# Output of a DFT surrogate for real and hypothetical materials (not simulated directly)

ML-DFT (r2SCAN) run on Hf13Ga3B20 (#187) finished: density of states at the Fermi level = 0.172 per eV per atom
ML-DFT (r2SCAN) run on Ta6Rh5Al (Immm) finished: ε2^inter(0.5 eV) = 90
ML-r2SCAN+rVV10 run on C8H10N4O5 (#2) finished: magnetic moment per atom = 0.000 μB/atom
ML-DFT (r2SCAN) run on Zr6RuAs2 (#189) finished: cohesive energy of the solid = 5.95 eV/atom